A fitted model's guesses for materials that may not exist

formula, symmetry, system, functional, remark, result
AcKN2H2, R-3m, -, ML-r2SCAN, -, static relative permittivity 21.8
gallium antimonide (GaSb), P6_3mc, Sb-site O, ML-HSE06, further charges may be stable, acceptor ionization energy (0/1−) 0.22 eV